an ML model of a dielectric-dependent hybrid+SOC gives the Ba₀.₅Sr₀.₅HfO₃–Ba₀.₅Sr₀.₅Zr₀.₇₅Sn₀.₂₅O₃ heterointerface, coherently strained to (001)-oriented CaZr₀.₇₅Ti₀.₂₅O₃ (remark: this method failed a lab check) an Ec(Ba₀.₅Sr₀.₅Zr₀.₇₅Sn₀.₂₅O₃) - Ec(Ba₀.₅Sr₀.₅HfO₃) of 0.06 eV.